Estimates from a network trained on simulations for possibly hypothetical materials (not calculations)

ML-vdW-DF3-opt2 run on PrRhI (space group P2221) (remark: 4f levels left out) finished: predicted band-gap energy = 0.00 eV